These calculated values have been blurred a little, so none is exact

With approximate HSE06, we obtain for Ga on As's site next to Ga on As's site in zinc-blende GaAs a charge transition level (+2/+1) below the conduction band minimum of 1.76 eV.
With approximate HSE06, we obtain for the O_N-V_N pair in wurtzite GaN a E_C − ε(+1/0) of 1.35 eV.
With approximate HSE06, we obtain for a complex of the W_Hf substitutional defect and C substituting for O at nearest-neighbour separation in monoclinic HfO2 (remark: C_O–W_Hf can rearrange into a lower defect) a -1/-2 transition level relative to the CBM (downward) of 0.65 eV.
Calculations on Mg substituting for Zr with the Ti_Zr substitutional defect as its nearest neighbour in monoclinic ZrO2 with approximate HSE06 yield a 0/-2 transition level relative to the CBM (downward) of 3.5 eV.
Calculations on a complex of Zn on the Ga sublattice and interstitial Li at nearest-neighbour separation in monoclinic Ga2O3 with approximate HSE06 yield a distance of the +2/+1 level below the conduction band of 3.68 eV.
With approximate HSE06, we obtain for a single Zn atom replacing Si as a nearest neighbour of substitutional B on the Si site in silicon a transition level below conduction band (-1/-2) of 0.52 eV.
Calculations on S in place of one C atom beside B at a C site in 4H-SiC with approximate HSE06 yield a E_C − ε(+1/0) of 0.81 eV.